| Formula | Space group | Method | C_abs/V of a small sphere in water (700–1350 nm) [μm²/μm³] |
|---|---|---|---|
| KSn₃Ge₂Te₄Se₃ | Cmmm | ML-r²SCAN | 3.09 |
| Sc₆BiP₂Te₃ | C2/m | ML-r²SCAN+rVV10 | 7.94 |
| Fr4Hg7As7 | Cmcm | ML-r²SCAN+rVV10 | 3.32 |
| Y2Ni5Au | Pbam | ML-r²SCAN | 2.78 |